| Compound | Symmetry | System | Method | Remark | Result |
|---|---|---|---|---|---|
| Zn$_2$Sn$_2$Sb$_3$N | C2, No. 5 | Zn/Sb site exchange, charge: 0 | ML-r2SCAN | - | energy to exchange two nearby atoms 1.5 eV |
| KC$_3$H$_3$O$_3$ in bilayer form | - | - | ML-r2SCAN+rVV10 | this method failed a lab check | work of separation 0.22 J/m² |
| Ir-Pd-Ni compound IrPd$_7$Ni$_4$ | P$\bar{3}$m1, No. 164 | - | ML-r2SCAN | - | predicted band gap 0.0 eV |
| Al$_2$B$_3$W$_6$O$_3$ | P2$_1$/c, No. 14 | $\mathrm{V_{B}}^{0}$ center, B-rich conditions | ML-r2SCAN | - | formation energy 2.2 eV |
| cubic BaS (100) deposited on zircon-type ZrSiO$_4$ (110) | - | - | ML-r2SCAN+rVV10 | this method failed a lab check | work of separation 0.5 J/m² |
| CoSb$_2$F$_{12}$ in bilayer form | - | - | ML-r2SCAN+rVV10 | this method failed a lab check | work of separation 0.29 J/m² |
| calcium lutetium oxide CaLu$_2$O$_4$ | Fd$\bar{3}$m, No. 227 | $\mathrm{H_{O}}$ center | ML-HSE06 | further charges may be stable | transition level above valence band (+1/0) 4.5 eV |
| La$_{0.33}$Al$_{0.32}$Si$_{0.26}$Ta$_{0.09}$O$_x$ glass | - | - | ML-HSE06 | a learned potential made the glass | predicted gap with tail states 5.5 eV |
| HfNbS$_4$ in bilayer form | - | - | ML-r2SCAN+rVV10 | this method failed a lab check | work of separation 0.33 J/m² |
| monolayer ZrS3 on Ag(100) | - | - | ML-r2SCAN+rVV10 | - | unrelaxed work of separation 0.8 J/m² |
| monolayer BiOBr supported on Nb (110) | - | - | ML-r2SCAN+rVV10 | - | unrelaxed work of separation 0.7 J/m² |
| TiAl12Mo2O23 | P-31m | - | ML-G0W0 with spin-orbit coupling | - | predicted band gap 3.1 eV |
| film of cubic C (111) on cubic CaTe (100) | - | - | ML-r2SCAN+rVV10 with HSE06 band edges | - | valence offset (film less substrate) -0.3 eV |
| C$_{15}$H$_{14}$BrN | Cc, No. 9 | $\mathrm{S_{H}}$ center | an ML model of the study of a defect (r2SCAN, against HSE06's band edges) | further charges may be stable | defect's formation energy in mid-gap, under the growth that favours it 1.9 eV |
| Cd$_4$Ge$_3$TiO$_{12}$(001) | P2$_1$, No. 4 | - | ML-r2SCAN | - | ionization energy 6.9 eV |
| Sr$_4$Li$_3$Al$_2$GaGe$_5$ | P1, No. 1 | - | ML-r2SCAN+rVV10, quasi-harmonic to first order | - | mean linear thermal expansion at 300 K by r2SCAN 16 10⁻⁶/K |
| Y2ZrO5 | P-1 | - | ML-r2SCAN+rVV10 | - | predicted band gap 4.2 eV |
| SrTiF5 | C2/c | (100) surface | ML-r2SCAN | - | surface energy 0.5 J/m2 |
| ordered Na$_{0.25}$Li$_{0.75}$F | Pm$\bar{3}$m, No. 221 | - | ML-r2SCAN | - | mean electron effective mass 0.7 m_e |
| Sr2SiSe4 | P21/m | neutral Se vacancy, Se-rich | ML-r2SCAN+rVV10 | - | formation energy 2.5 eV |
| rock-salt ThP (100) deposited on fcc Au (111) | - | - | ML-r2SCAN+rVV10 | this method failed a lab check | work of separation 2.0 J/m² |
| V-Ti-Ru compound VTi$_3$Ru$_2$ | P4/mmm, No. 123 | - | ML-r2SCAN | - | plasma frequency 3.4 eV |
| hexagonal Mo$_2$GaC (0001) on top of tetragonal Cu$_2$WS$_4$ (001) | - | - | ML-r2SCAN+rVV10 with HSE06 band edges | this method failed a lab check | electron barrier 0.7 eV |
| yttrium cyanamide | C2/m, No. 12 | $\mathrm{P_{N}}$ center | ML-r2SCAN with HSE06 band edges | further charges may be stable | transition level above valence band (+1/0) 1.0 eV |
| C4MnSc3 | Immm | - | ML-r2SCAN | - | predicted band gap 0.0 eV |
| LaFeRhSn | F-43m | - | ML-r2SCAN | - | formation energy -0.3 eV/atom |
| Ga$_{0.3125}$Al$_{0.6875}$Sb/AlSb interface on MgS(110) | - | - | ML-HSE06 + spin-orbit coupling | this method failed a lab check | hole barrier from the first layer into the second 0.2 eV |
| ThTe$_2$ in bilayer form | - | - | ML-r2SCAN+rVV10 | this method failed a lab check | work of separation 0.26 J/m² |
| 4H-SiC/amorphous Si$_{0.7}$Hf$_{0.3}$Se$_{1.71}$N$_{0.19}$ interface | - | - | ML-r2SCAN with hybrid band edges | a learned potential made the glass; this method failed a lab check | electron barrier 0.9 eV |
| Te$_{0.43}$Ge$_{0.36}$Ga$_{0.13}$Sb$_{0.08}$ glass | - | - | ML-r2SCAN with HSE06's shift | a learned potential made the glass; this method failed a lab check | predicted Tauc gap 0.5 eV |
| ZrSc$_4$NiMoO$_{12}$ | P2$_1$, No. 4 | - | ML-r2SCAN+U | - | bulk modulus 172 GPa |
| CoP$_8$Se$_8$ | Pnma, No. 62 | Se vacancy ($\mathrm{V_{Se}}$) diffusion, path: the easiest | ML-r2SCAN on a learned potential's paths | - | migration barrier 1.0 eV |